Surrogate-model predictions

Crystal; Method; Remark; Work of separation [J/m²]
La2Sn2O7 (100) grown on Cs2SnCl6 (100); ML-r2SCAN+rVV10; -; 0.5
Th (111) grown on Os (0001); ML-r2SCAN+rVV10; -; 4.29
P6/mmm BaAg5(0001) on C2/c SnNb2O6(100); ML-r2SCAN+rVV10; this method failed a lab check: work of separation; 1.24
Sc5Ge3 (10-10) grown on YB2 (11-20); ML-r2SCAN+rVV10; -; 2.73
Be (0001) grown on ZrPtGe (001); ML-r2SCAN+rVV10; -; 3.25
GaAs (100) grown on LaOCl (001); ML-r2SCAN+rVV10; -; 0.54
La(111) on Ta-ended TaN(0001) (ε-TaN structure); ML-r2SCAN+rVV10; this method has passed no lab check, and failed one on pairs that react; 3.53
Imm2 Cu2SnTe3(121) on Fd-3m SrPd2(111); ML-r2SCAN+rVV10; -; 2.09